Values estimated by a neural network (not calculations).

cubic LaRu2(111)/cubic gadolinium oxide (110) by ML-r²SCAN+rVV10 (remark: this method failed a lab check) -> W_sep 1.84 J/m^2
CsCl-type thorium monotelluride (110)/zinc-blende aluminum antimonide (110) by ML-r²SCAN+rVV10 (remark: this method failed a lab check) -> W_sep 1.19 J/m^2
rhombohedral calcium cyanamide (11-20)/cubic silicon(111) by ML-r²SCAN+rVV10 (remark: this method failed a lab check) -> W_sep 1.35 J/m^2
cubic potassium magnesium fluoride (110)/pyrite-type palladium diantimonide (111) by ML-r²SCAN+rVV10 (remark: this method failed a lab check) -> W_sep 0.50 J/m^2
monoclinic tantalum pentoxide (100)/cubic titanium nitride (100) by ML-r²SCAN+rVV10 (remark: this method failed a lab check) -> W_sep 1.66 J/m^2
cubic ZrRu(110)/hexagonal carbon(0001), lattice match 2 by ML-r²SCAN+rVV10 (remark: this method failed a lab check) -> W_sep 1.08 J/m^2
cubic TiPtGe(100)/hexagonal praseodymium bromide (11-20) by ML-r²SCAN+rVV10 (remark: this method failed a lab check) -> W_sep 0.49 J/m^2
bcc tungsten(110)/cubic lanthanum oxide (110) by ML-r²SCAN+rVV10 (remark: this method failed a lab check) -> W_sep 1.53 J/m^2
Fm-3m PbSe(110) on Fd-3m Y2Ti2O7(110), fit 2 by ML-r²SCAN+rVV10 (remark: this method failed a lab check) -> W_sep 0.45 J/m^2
rhombohedral antimony telluride (0001)/tetragonal Rb2HgO2(001) by ML-r²SCAN+rVV10 (remark: this method failed a lab check) -> W_sep 0.22 J/m^2
tetragonal tin(110)/bcc tungsten(110) by ML-r²SCAN+rVV10 (remark: this method failed a lab check) -> W_sep 3.05 J/m^2
cubic LaMg(110)/cubic aluminum phosphide (110) by ML-r²SCAN+rVV10 (remark: this method failed a lab check) -> W_sep 2.11 J/m^2